Approximate values: calculated results with some random noise added.

For Hf-site Mg complexed with a Li interstitial in monoclinic HfO₂ (P2₁/c, monoclinic) (remark: at or just beyond a band edge in HSE06), the E_CBM - E(1-/2-) at the approximate PBE0 level of theory is about 0.38 eV.
Based on approximate DFT-HSE06, the E_CBM - E(0/1-) for Y-site Ca complexed with Y-site Zr in bixbyite Y₂O₃ is estimated at 0.8 eV.
Going by approximate DFT-HSE06, the E_CBM - E(0/1-) for Hf-site In complexed with Hf-site Mg in monoclinic HfO₂ (remark: the host may rearrange around In_Hf–Mg_Hf(0)) should be 4.84 eV.
What does approximate DFT-HSE06 give for the E_CBM - E(1-/2-) of substitutional Ga complexed with substitutional In in Ge? about 0.6 eV.
The E_CBM - E(1+/0) for Si-site Al complexed with a F interstitial in low quartz (SiO₂) (remark: Al_Si–F_i(0) can rearrange into a lower defect; Al_Si–F_i can rearrange into a lower defect), according to approximate DFT-HSE06, is 7.92 eV.
We consider Al-site Ti in AlN, for which the approximate DFT-HSE06 E_CBM - E(1+/0) is 1.80 eV.
The approximate DFT-HSE06 data give the E_CBM - E(0/1-) for Ti-site Mg complexed with Sr-site Na in tetragonal TiSrO₃ (remark: sensitive to the host's soft mode; the perfect host can distort, which the reference lacks; the host may rearrange around Mg_Ti–Na_Sr(0); the host may rearrange around Mg_Ti–Na_Sr(-1)) as about 2.3 eV.
With exchange and correlation described by approximate DFT-HSE06, the E_CBM - E(5+/3+) for O-site C complexed with Zr-site Y in ZrHfO₄ (Pc, monoclinic, ordered alloy structure) (remark: C_O–Y_Zr(+5) has rearranged away from the named sites; C_O–Y_Zr(+5) may not be converged; the host may rearrange around C_O–Y_Zr(+3)) is about 2.75 eV.
Within approximate DFT-HSE06, the E_CBM - E(0/1-) for Si-site B complexed with Si-site B in 3C-SiC comes to about 1.64 eV.
In this work, the E_CBM - E(1-/2-) for C on Si's site next to C on Si's site in diamond cubic Si (Fd-3m) at the approximate DFT-HSE06 level is about 0.4 eV.
Entry for Hf-site Ta complexed with Hf-site Y in o-HfO₂ (Pca2₁, orthorhombic): approximate DFT-HSE06 E_CBM - E(0/1-) = 1.5 eV.
Approximate DFT-HSE06 E_CBM - E(2+/0) for Ga-site Sn complexed with a H interstitial in ZnGaInO₄ (P2/m, monoclinic, ordered alloy structure): about 0.2 eV.
Approximate DFT-HSE06 predicts the E_CBM - E(0/1-) for substitutional Pt complexed with a C interstitial in Si (remark: Pt_Si–C_i(0) can rearrange into a lower defect; the host may rearrange around Pt_Si–C_i(0); Pt_Si–C_i can rearrange into a lower defect) to be about 0.37 eV.
Note that the approximate DFT-HSE06 E_CBM - E(1+/1-) for Si on Hf's site next to interstitial H in monoclinic HfO2 (P21/c) is 2.15 eV.
For a system consisting of Zn on Si's site next to interstitial F in diamond cubic Si (Fd-3m), the approximate DFT-HSE06 E_CBM - E(1+/0) is 1.13 eV.
